| crystal | theory | remark | result |
|---|---|---|---|
| Si$_{3}$N$_{4}$(0001) (β-silicon nitride type)–Ir(001) interface | ML-r²SCAN+rVV10 with HSE06 band edges | - | E$_{c}$ − E$_{F}$ at the interface 4.16 eV |
| TiSi$_{2}$(021) (Cmcm) on tetragonal CuBSe$_{2}$(101) | ML-r²SCAN+rVV10 | this method failed a lab check | work per unit area to separate the interface into two free surfaces 1.39 J/m² |